Estimated by a model fitted to DFT

compound, space group, case, theory, migration barrier [eV]
WS2, P63/mmc, "As migration by the interstitial mechanism, bulk 2H, charge -1", ML-estimated HSE06 hybrid DFT, 0.98
rock-salt MgO, "Fm-3m, No. 225", "interstitial Pt diffusion, charge state +2", estimated r2SCAN meta-GGA, 1.37
zircon-type ZrSiO4, "I41/amd, No. 141", "interstitial Pd diffusion, charge state 0", surrogate r2SCAN meta-GGA, 0.3
ZnSe, F-43m, "C migration by the interstitial mechanism, zinc-blende, charge 0", ML-r2SCAN meta-GGA, 1.03
β-Ga2O3, "C2/m, No. 12", "interstitial Cr diffusion, charge state +2", estimated HSE06 hybrid DFT, 0.77
NiSi2, Fm-3m, "S migration by the vacancy mechanism, fluorite-type, on Ni's site, paired with a vacancy of Ni", ML-estimated r2SCAN meta-GGA, 2.81
AlN, P63mc, "Hf migration by the interstitial mechanism, wurtzite, charge +2", surrogate r2SCAN meta-GGA, 2.04
rhombohedral LiTaO3, "R3c, No. 161", "interstitial Pd diffusion, charge state 0", surrogate r2SCAN meta-GGA, 0.8